{"formula": "Ir(001)/Y2Si2O7(110) (thortveitite type) interface", "xc": "ML-r²SCAN+rVV10 with HSE06 band edges", "Φ_Bn [eV]": 2.89}
{"formula": "Ba5CaTe6", "sg": "#12", "case": "Te and Ba on each other's sites, charge: 0", "xc": "ML-r²SCAN+rVV10", "energy required to interchange two atoms on nearby lattice sites [eV]": 6.53}
{"formula": "MoFe2O6", "sg": "#18", "case": "(0 1 0) surface", "xc": "ML-r²SCAN+U+rVV10", "surface energy γ [J m⁻²]": 0.96}
{"formula": "ZnP2", "sg": "#14", "case": "Se_{P} defect", "xc": "ML-HSE06", "remark": "further charges may be stable", "(+/0) donor level above the valence band [eV]": 0.71}
{"formula": "Pt3Ga2Sn", "sg": "Cmcm", "xc": "ML-r2SCAN", "Drude plasma energy ħΩ_p [eV]": 5.85}
{"formula": "a-Ag3Te36Se61 (at.%)", "xc": "ML-r²SCAN+rVV10", "remark": "a learned potential made the glass", "density ρ [g/cm3]": 5.09}
{"formula": "orthorhombic Ag2SiO3(010) covered by CaF2-type NiSi2(111)", "xc": "ML-r²SCAN+rVV10", "remark": "this method failed a lab check", "W_sep [J m⁻²]": 2.14}
{"formula": "Al2Co2BiRh2O11", "sg": "#14", "xc": "ML-HSE06", "predicted energy band gap [eV]": 0.17}
{"formula": "amorphous Fe60Si40 oxide", "xc": "ML-r2SCAN", "remark": "a learned potential made the glass", "static dielectric constant": 8.3}
{"formula": "amorphous As16Te66Se18", "xc": "ML-r²SCAN+rVV10", "remark": "a learned potential made the glass", "density ρ [g/cm3]": 5.39}
{"formula": "trigonal SrMg2Sb2(10-11)/rhombohedral LaAlO3(10-14) heterojunction", "xc": "ML-r²SCAN+rVV10 with HSE06 band edges", "valence band discontinuity ΔE_v (positive if higher in SrMg2Sb2) [eV]": 3.94}
{"formula": "a-(GeO2)0.54(TiO2)0.19(MgO)0.15(SnO2)0.12", "xc": "ML-r²SCAN+rVV10", "remark": "a learned potential made the glass", "Young's modulus of elasticity [GPa]": 83}
{"formula": "Rh in Al at 550 K", "xc": "ML-r2SCAN", "ΔG_seg (bulk → GB) [eV]": -0.51}
{"formula": "Ga0.6875In0.3125Sb/Al0.5In0.5Sb (substrate: In0.125Al0.875Sb(001))", "xc": "ML-HSE06 + spin-orbit coupling", "remark": "this method failed a lab check", "valence band discontinuity ΔE_v (positive if higher in In0.3125Ga0.6875Sb) [eV]": 0.17}
{"formula": "Ra3SrTa2O9", "sg": "#176", "xc": "ML-HSE06", "electronic part of the relative permittivity (ε_el)": 3.59}
{"formula": "C", "sg": "#227", "case": "Zn_{i} defect, under the most favorable growth conditions for the defect", "xc": "ML-r²SCAN with HSE06 band edges", "remark": "further charges may be stable", "midgap formation energy [eV]": 8.67}
{"formula": "TlMn2S4", "sg": "#10", "xc": "ML-r²SCAN+U", "incompressibility [GPa]": 33.4}
{"formula": "monolayer GaSe on Ta2Se", "xc": "ML-r²SCAN+rVV10", "energy per unit area to separate the interface into unrelaxed slabs [J m⁻²]": 0.28}
{"formula": "Ti3Cu12Ir2RhAu3Cl3", "sg": "P-6m2", "xc": "ML-r2SCAN", "room-temperature resistivity [μΩ cm]": 36.1}
{"formula": "ordered K0.625Na0.375Cl", "sg": "#166", "case": "(10-14) surface", "xc": "ML-r²SCAN+rVV10", "surface energy γ [J m⁻²]": 0.29}
{"formula": "V2TeO8", "sg": "#14", "case": "(1 0 -1) surface", "xc": "ML-r2SCAN", "E_vac − E_VBM [eV]": 8.67}
{"formula": "BiSc(LuO3)2", "sg": "#148", "xc": "ML-r2SCAN", "hole effective mass [m0]": 1.66}
{"formula": "Mg2SiO4", "sg": "#44", "xc": "ML-r2SCAN", "remark": "without LO-TO splitting", "ω_max(Γ) [cm⁻¹]": 906}
{"formula": "Y2WTe3O12", "sg": "#62", "case": "W and Te on each other's sites, charge: 0", "xc": "ML-r²SCAN+rVV10", "energy required to interchange two atoms on nearby lattice sites [eV]": 2.02}
{"formula": "Si0.8Ta0.2O1.8As0.2/GaN interface", "xc": "ML-r²SCAN with hybrid band edges", "remark": "a learned potential made the glass; this method failed a lab check", "CBO (barrier for electrons) [eV]": 2.74}
{"formula": "GdIr2Sn2", "sg": "P4/nmm", "case": "(111) surface", "xc": "ML-r2SCAN", "surface energy γ [J m⁻²]": 1.26}
{"formula": "a-(HfO2)0.72(Nb2O5)0.152(Ta2O5)0.067(SiO2)0.061", "xc": "ML-r²SCAN+rVV10", "remark": "a learned potential made the glass", "Young's modulus of elasticity [GPa]": 116}
{"formula": "Si(111) contacted by TaV2, with segregated Ba", "xc": "ML-r2SCAN", "interface energy per unit area [J m⁻²]": 0.12}
{"formula": "ZnAl4As4Se", "sg": "#160", "case": "Al_{Zn} defect, under the most favorable growth conditions for the defect", "xc": "ML-r²SCAN with HSE06 band edges", "remark": "further charges may be stable", "midgap formation energy [eV]": 0.07}
{"formula": "K3NaCu2Te2S", "sg": "#63", "case": "(0 1 0) surface", "xc": "ML-r2SCAN", "surface energy γ [J m⁻²]": 0.19}
{"formula": "monoclinic CuNbO3(110)/tetragonal NdOBr(001) heterojunction", "xc": "ML-r²SCAN+rVV10 with HSE06 band edges", "remark": "4f levels left out", "valence band discontinuity ΔE_v (positive if higher in CuNbO3) [eV]": 1.27}
{"formula": "BaCl2P4", "sg": "Fddd", "xc": "ML-r2SCAN", "predicted energy band gap [eV]": 1.89}